Machine-learning estimates, not calculations

Within ML-estimated r2SCAN+rVV10, P4/mmm TiAl(001) on P43212 Cu2S(101) (remark: this method failed a lab check: work of separation) is found to have an interface separation energy of 4.02 J m-2.